Estimated by a model fitted to DFT

Formula	Method	Remark	W_sep [J/m^2]
Nb3Pt(110) on Nb5Se4(110)	ML-predicted r²SCAN+rVV10	-	2.87
Ta3B2(110) on CaBr2(010)	ML-predicted r²SCAN+rVV10	this method failed a lab check: work of separation	0.94
Ac(111) on Ba2OTe(001)	ML-predicted r²SCAN+rVV10	this method failed a lab check: work of separation	0.54
Fd-3m Co3O4(100) on P-43m Cu3TaSe4(100)	ML-predicted r²SCAN+rVV10	-	1.28
P6/mmm TaB2(10-12) on I41/amd YPO4(110)	ML-predicted r²SCAN+rVV10	this method failed a lab check: work of separation	1.1
CuAu3(110) on KMgF3(110)	ML-predicted r²SCAN+rVV10	this method failed a lab check: work of separation	0.78
Ru(10-10) on MgBe2N2(10-11)	ML-predicted r²SCAN+rVV10	this method failed a lab check: work of separation	2.06
SmSF(001) on ZnSnP2(100)	ML-predicted r²SCAN+rVV10	-	0.57
InOF(101) on cubic CuI(110)	ML-predicted r²SCAN+rVV10	-	0.39
Ti(0001) on Ti5Al2C3(0001)	ML-predicted r²SCAN+rVV10	-	4.42
Pb(001)/Na2O(111)	ML-predicted r²SCAN+rVV10	this method failed a lab check: a work of adhesion's change between two substrates	0.4
Be(0001)/PdSi(011)	ML-predicted r²SCAN+rVV10	this method has passed no lab check, and failed one on pairs that react	2.24
Ba4Sb2O(001) on ScAlO3(100)	ML-predicted r²SCAN+rVV10	-	0.68
Nb2AlC(0001) on cubic TaN(100)	ML-predicted r²SCAN+rVV10	-	3.95
P63/mmc La(0001) on Pm-3m ThRh3(111)	ML-predicted r²SCAN+rVV10	-	3.21
Ta2C(0001) on Cu2ZnSnS4(100)	ML-predicted r²SCAN+rVV10	this method failed a lab check: work of separation	2.99
Sr(0001) on Os(10-10)	ML-predicted r²SCAN+rVV10	-	2.79
Bi(0001) on Li2O(111) (antifluorite structure)	ML-predicted r²SCAN+rVV10	this method failed a lab check: a work of adhesion's change between two substrates	0.27
AlB2-type YSi2(11-20) on SrCN2(01-12)	ML-predicted r²SCAN+rVV10	this method failed a lab check: work of separation	0.87
Be(0001)/Hf-terminated HfB2(0001)	ML-predicted r²SCAN+rVV10	this method has passed no lab check, and failed one on pairs that react	4.16
BaMg2As2(0001) on Si(110)	ML-predicted r²SCAN+rVV10	-	1.1
Y2BiO2(001) on CaZrO3(100)	ML-predicted r²SCAN+rVV10	this method failed a lab check: work of separation	1.53
Pm-3m ZrIr3(100) on Cmcm LaRh(010)	ML-predicted r²SCAN+rVV10	-	4.04
K2PdCl6(100) on PrOI(001)	ML-predicted r²SCAN+rVV10	-	0.18
TaP(001) on Cs(110)	ML-predicted r²SCAN+rVV10	-	0.86
Au(110) on Th3P4(110)	ML-predicted r²SCAN+rVV10	this method failed a lab check: work of separation	2.07
RuB2(001) on ScRh3(111)	ML-predicted r²SCAN+rVV10	-	4.35
Cu2GeTe3(010) on K(110)	ML-predicted r²SCAN+rVV10	-	1.56
P63/mmc Pm(0001) on Fm-3m ScN(100)	ML-predicted r²SCAN+rVV10	this method failed a lab check: work of separation	1.72
Ir(111) on SrCl2(111)	ML-predicted r²SCAN+rVV10	this method failed a lab check: work of separation	0.63
Nb3Se4(10-10) on InBi(001)	ML-predicted r²SCAN+rVV10	-	0.81
Cu3TaSe4(110) on KMgF3(110)	ML-predicted r²SCAN+rVV10	-	0.56